Estimates for ideal, clean interfaces

At the ML-estimated r2SCAN+rVV10 level, a rhombohedral ZnPtF6(01-12)/rhombohedral MoS2(0001) stack shows an interface separation energy of 0.2 J/m2.

According to ML-estimated r2SCAN+rVV10, a Fe2P-type Pd2Si(0001)/cubic RhSi(111) stack has an interface separation energy of 4.1 J/m2.